Values estimated by a neural network for known or invented materials (not simulated directly)

ML-r2SCAN meta-GGA run on Y-Al-W compound Y2Al3W (Pmm2, orthorhombic) finished: reflectance trough wavelength = 516 nm
ML-r2SCAN meta-GGA run on Li4Sc2Nb14VGa3 (Cmcm) finished: reflectance trough wavelength = 449 nm
ML-r2SCAN meta-GGA run on Ca2Ge3Ni8SiY2 (P-62m, hexagonal) finished: reflectance trough wavelength = 442 nm
ML-r2SCAN meta-GGA run on Mg-Rh-Cd compound Mg3RhCd (Cmcm, orthorhombic) finished: reflectance trough wavelength = 528 nm
ML-r2SCAN meta-GGA run on titanium niobium nitride (TiNbN) (P4/nmm, tetragonal) finished: reflectance trough wavelength = 446 nm
ML-r2SCAN meta-GGA run on Ca-Sr-Pt compound CaSr2Pt2 (P4/mbm, tetragonal) finished: reflectance trough wavelength = 472 nm
ML-r2SCAN meta-GGA run on Y-Cu-Bi compound YCu2Bi (Fm-3m, cubic) finished: reflectance trough wavelength = 546 nm
ML-r²SCAN+U run on CrIrO4 (Cmmm) finished: reflectance trough wavelength = 541 nm
ML-r2SCAN meta-GGA run on strontium copper oxide (SrCuO3) (Imma, orthorhombic) finished: reflectance trough wavelength = 604 nm
ML-r2SCAN meta-GGA run on BaAlIn2FePd10 (P-62m) finished: reflectance trough wavelength = 607 nm
ML-r2SCAN meta-GGA run on CaLa2Pd4SnZn3Zr (P4/mmm, tetragonal) finished: reflectance trough wavelength = 453 nm
ML-r2SCAN meta-GGA run on BiC2InTi4 (P-6m2, hexagonal) finished: reflectance trough wavelength = 436 nm
ML-r2SCAN meta-GGA run on potassium cobalt arsenide (K2CoAs) (P63/mmc, hexagonal) finished: reflectance trough wavelength = 561 nm
ML-r2SCAN meta-GGA run on Sr2IrAu7 (P-4m2) finished: reflectance trough wavelength = 477 nm
ML-r2SCAN meta-GGA run on Au2Pd2Pt2Si7 (P422, tetragonal) finished: reflectance trough wavelength = 605 nm
ML-r2SCAN meta-GGA run on calcium yttrium selenide (CaY2Se3) (P-3m1, trigonal) finished: reflectance trough wavelength = 423 nm
ML-r2SCAN meta-GGA run on GeSb3Ti5 (P63/mcm, hexagonal) finished: reflectance trough wavelength = 445 nm
ML-r2SCAN meta-GGA run on Cr9Cu (Cmmm) finished: reflectance trough wavelength = 518 nm
ML-r2SCAN meta-GGA run on Au2Cu6InMgSb (R-3, rhombohedral) finished: reflectance trough wavelength = 523 nm
ML-r²SCAN+rVV10 run on scandium tin antimonide (Sc6SnSb5) (C2/m, monoclinic) finished: reflectance trough wavelength = 566 nm
ML-r2SCAN meta-GGA run on ScPd6Al6 (Immm) finished: reflectance trough wavelength = 416 nm
ML-r2SCAN meta-GGA run on Ca2Sc9Ti8Ru (Cmmm) finished: reflectance trough wavelength = 460 nm
ML-r2SCAN meta-GGA run on MgNbRh2 (I4/mmm) finished: reflectance trough wavelength = 546 nm
ML-r2SCAN meta-GGA run on Sr4Cu2Zn3 (C2/m) finished: reflectance trough wavelength = 443 nm